Neural-network predictions for real and hypothetical materials.

Calculations on ZnPt₄Ra₂Ge₃ (P4̄m2, no. 115) with ML-r²SCAN yield a N(EF) of 0.538 per eV per atom.
With ML-r2SCAN with HSE06 band edges, we obtain for YPd3 on InGaAs2(001) (remark: this method failed a lab check) a p-type Schottky barrier height of 0.63 eV.
With ML-r²SCAN, we obtain for Cr₂BaSi₂ (Fddd, no. 70) an imaginary relative permittivity (2nk) at 633 nm of 14.8.
With ML-r²SCAN, we obtain for WSr₂RaO₆ (P2₁/c, no. 14) a cohesion energy of 5.90 eV/atom.